# ML estimates (not calculations)

Calculations on ErScO3 (space group Pnma, orthorhombic) with ML-r²SCAN (remark: 4f levels left out) yield an estimated dE_g^dir/d ln V of -1.80 eV.

Calculations on W26S53 (space group Pm, monoclinic) with ML-r²SCAN yield an estimated dE_g^dir/d ln V of 0.08 eV.

Calculations on ZnAl4P2Se4 (space group C222, orthorhombic) with ML-r²SCAN yield an estimated dE_g^dir/d ln V of 1.60 eV.

With ML-r²SCAN+U, we obtain for CaHfWO6 (space group P-31c, trigonal) an estimated dE_g^dir/d ln V of -0.70 eV.

Calculations on Ca3MgGe2O8 (space group P2_1/c, monoclinic) with ML-r²SCAN yield an estimated dE_g^dir/d ln V of -4.84 eV.

Calculations on Sb4Pd4Br3ClO12 (space group P222, orthorhombic) with ML-r²SCAN+rVV10 yield an estimated dE_g^dir/d ln V of 0.18 eV.

Calculations on Sr2CuF8 (space group P-1, triclinic) with ML-r²SCAN yield an estimated dE_g^dir/d ln V of 0.88 eV.

With ML-r²SCAN, we obtain for K3YTa2O8 (space group P-3m1, trigonal) an estimated dE_g^dir/d ln V of -2.43 eV.

Calculations on HgSb2 (space group P2_1/c, monoclinic) with ML-r²SCAN yield an estimated dE_g^dir/d ln V of -1.31 eV.

Calculations on C20H24Co2N2Se8 (space group P-1, triclinic) with ML-r²SCAN+rVV10 yield an estimated dE_g^dir/d ln V of 0.23 eV.

Calculations on K6PbI8 (space group P31c, trigonal) with ML-r²SCAN+rVV10 yield an estimated dE_g^dir/d ln V of 0.38 eV.

Calculations on Sn3GeTe2As4Se8 (space group P321, trigonal) with ML-r²SCAN+rVV10 yield an estimated dE_g^dir/d ln V of 2.63 eV.

With ML-r²SCAN, we obtain for Li4ZrRuO6 (space group C2, monoclinic) an estimated dE_g^dir/d ln V of 0.97 eV.

With ML-r²SCAN, we obtain for MgSe (space group P6_3/mmc, hexagonal) an estimated dE_g^dir/d ln V of -3.36 eV.

With ML-r²SCAN, we obtain for BaLa3CuPbS8 (space group P4/nmm, tetragonal) an estimated dE_g^dir/d ln V of -0.45 eV.